Approximate values from a learned model for materials that may not exist (not calculations).

With ML-HSE06 with spin–orbit coupling, we obtain for Ge/Hg0.5Zn0.5S on AlAs0.5625P0.4375(001) an estimated Eg(Ge) of 0.7 eV. Calculations on the In0.25Ga0.75As0.4375P0.5625/Hg0.25Zn0.5Cd0.25S heterojunction (substrate: GaAs(110)) with ML-HSE06 with spin–orbit coupling yield an estimated Eg(In0.25Ga0.75As0.4375P0.5625) of 1.6 eV. With ML-HSE06 with spin–orbit coupling, we obtain for the AlP/In0.3125Al0.5625Ga0.125P heterojunction (substrate: AlP(001)) an estimated Eg(AlP) of 2.2 eV. Calculations on the AlAs1−xSbx (x = 0.9375)/Cd0.375Mg0.625S0.125Se0.6875Te0.1875 heterojunction (substrate: InAs(110)) with ML-HSE06 with spin–orbit coupling yield an estimated Eg(AlAs0.0625Sb0.9375) of 1.4 eV. With ML-HSE06 with spin–orbit coupling, we obtain for the In0.9375Ga0.0625As0.5P0.5/InAs1−xSbx (x = 0.0625) heterojunction (substrate: MgS0.1875Se0.8125(110)) an estimated Eg(In0.9375Ga0.0625As0.5P0.5) of 0.9 eV. With ML-HSE06 with spin–orbit coupling, we obtain for the GaAs1−xSbx (x = 0.3125)/In0.6875Al0.125Ga0.1875P heterojunction (substrate: Al0.8125Ga0.1875P(001)) an estimated Eg(GaAs0.6875Sb0.3125) of 0.8 eV. Calculations on Mg0.0625Cd0.0625Zn0.875O/In0.375Ga0.625N on GaN(0001) with ML-HSE06 with spin–orbit coupling yield an estimated Eg(Mg0.0625Cd0.0625Zn0.875O) of 2.4 eV. Calculations on the Ge1−xSnx (x = 0.125)/AlxGa1−xAs (x = 0.75) heterojunction (substrate: Ge(001)) with ML-HSE06 with spin–orbit coupling yield an estimated Eg(Ge0.875Sn0.125) of 0.35 eV. With ML-HSE06 with spin–orbit coupling, we obtain for the ZnxCd1−xS (x = 0.0625)/InAs1−xPx (x = 0.6875) heterojunction (substrate: GaAs(001)) an estimated Eg(Zn0.0625Cd0.9375S) of 2.1 eV. With ML-HSE06 with spin–orbit coupling, we obtain for the InxGa1−xAs (x = 0.3125)/In0.375Al0.625As0.9375P0.0625 heterojunction (substrate: In0.5625Ga0.4375As(110)) an estimated Eg(In0.3125Ga0.6875As) of 0.53 eV. With ML-HSE06 with spin–orbit coupling, we obtain for GaAs0.0625Sb0.9375/In0.375Al0.5625Ga0.0625As0.75P0.25 on InP(001) an estimated Eg(GaAs0.0625Sb0.9375) of 0.6 eV. With ML-HSE06 with spin–orbit coupling, we obtain for the GaAs1−xSbx (x = 0.6875)/GaSb heterojunction (substrate: In0.375Al0.625As(001)) an estimated Eg(GaAs0.3125Sb0.6875) of 0.7 eV. With ML-HSE06 with spin–orbit coupling, we obtain for the GaAs1−xPx (x = 0.0625)/Al0.375Ga0.625As0.25P0.75 heterojunction (substrate: GaAs(001)) an estimated Eg(GaAs0.9375P0.0625) of 1.3 eV. With ML-HSE06 with spin–orbit coupling, we obtain for the In0.5Ga0.5As0.4375P0.5625/Al0.875Ga0.125As0.875P0.125 heterojunction (substrate: GaAs(001)) an estimated Eg(In0.5Ga0.5As0.4375P0.5625) of 1.4 eV. With ML-HSE06 with spin–orbit coupling, we obtain for the In0.375Ga0.625As0.75P0.25/Al0.25Ga0.75P0.5Sb0.5 heterojunction (substrate: GaAs(001)) an estimated Eg(In0.375Ga0.625As0.75P0.25) of 1.1 eV. With ML-HSE06 with spin–orbit coupling, we obtain for the AlAs1−xPx (x = 0.5)/GaP1−xSbx (x = 0.3125) heterojunction (substrate: Ge(001)) an estimated Eg(AlAs0.5P0.5) of 1.8 eV. With ML-HSE06 with spin–orbit coupling, we obtain for the Si1−xGex (x = 0.71875)/GaAs heterojunction (substrate: Si0.75Ge0.25(001)) an estimated Eg(Si0.28125Ge0.71875) of 0.8 eV. Calculations on the In0.625Al0.375As0.9375Sb0.0625/ZnTe heterojunction (substrate: GaSb(001)) with ML-HSE06 with spin–orbit coupling yield an estimated Eg(In0.625Al0.375As0.9375Sb0.0625) of 0.7 eV. Calculations on the In0.375Al0.125Ga0.5P/GaP1−xSbx (x = 0.125) heterojunction (substrate: GaAs(110)) with ML-HSE06 with spin–orbit coupling yield an estimated Eg(In0.375Al0.125Ga0.5P) of 2.1 eV. Calculations on the InP/In0.6875Al0.3125As0.125P0.875 heterojunction (substrate: InP(001)) with ML-HSE06 with spin–orbit coupling yield an estimated Eg(InP) of 1.4 eV. Calculations on the InxAl1−xAs (x = 0.4375)/InxGa1−xAs (x = 0.3125) heterojunction (substrate: Hg0.3125Mg0.6875S(110)) with ML-HSE06 with spin–orbit coupling yield an estimated Eg(In0.4375Al0.5625As) of 1.6 eV. Calculations on AlAs0.5625Sb0.4375/In0.5Al0.5As on CdS0.125Se0.875(110) with ML-HSE06 with spin–orbit coupling yield an estimated Eg(AlAs0.5625Sb0.4375) of 1.4 eV. Calculations on ZnS0.625Te0.375/Zn0.875Cd0.125S0.75Te0.25 on GaAs(001) with ML-HSE06 with spin–orbit coupling yield an estimated Eg(ZnS0.625Te0.375) of 2.0 eV. Calculations on the InxGa1−xAs (x = 0.6875)/AlAs heterojunction (substrate: GaSb(110)) with ML-HSE06 with spin–orbit coupling yield an estimated Eg(In0.6875Ga0.3125As) of 0.21 eV. Calculations on the CdxZn1−xO (x = 0.25)/MgxZn1−xO (x = 0.0625) heterojunction (substrate: Cd0.25Zn0.75O(10−10)) with ML-HSE06 with spin–orbit coupling yield an estimated Eg(Cd0.25Zn0.75O) of 1.9 eV. Calculations on In0.0625Al0.9375As/InP on GaAs(001) with ML-HSE06 with spin–orbit coupling yield an estimated Eg(In0.0625Al0.9375As) of 1.9 eV. Calculations on the InxGa1−xAs (x = 0.625)/InxAl1−xAs (x = 0.375) heterojunction (substrate: GaSb(001)) with ML-HSE06 with spin–orbit coupling yield an estimated Eg(In0.625Ga0.375As) of 0.24 eV. Calculations on the MgSe/ZnSe1−xTex (x = 0.25) heterojunction (substrate: Zn0.75Cd0.25Se(001)) with ML-HSE06 with spin–orbit coupling yield an estimated Eg(MgSe) of 3.4 eV. Calculations on the In0.9375Al0.0625As0.875Sb0.125/AlSb heterojunction (substrate: InAs0.625P0.375(110)) with ML-HSE06 with spin–orbit coupling yield an estimated Eg(In0.9375Al0.0625As0.875Sb0.125) of 0.27 eV. With ML-HSE06 with spin–orbit coupling, we obtain for the InAs/In0.3125Al0.6875As0.875Sb0.125 heterojunction (substrate: GaSb(110)) an estimated Eg(InAs) of 0.26 eV. With ML-HSE06 with spin–orbit coupling, we obtain for the Zn0.5Mg0.5S0.0625Se0.9375/ZnxMg1−xSe (x = 0.6875) heterojunction (substrate: ZnSe(001)) an estimated Eg(Zn0.5Mg0.5S0.0625Se0.9375) of 2.8 eV. With ML-HSE06 with spin–orbit coupling, we obtain for the MgSe1−xTex (x = 0.5625)/Zn0.1875Cd0.8125S0.6875Se0.3125 heterojunction (substrate: ZnTe(110)) an estimated Eg(MgSe0.4375Te0.5625) of 2.8 eV.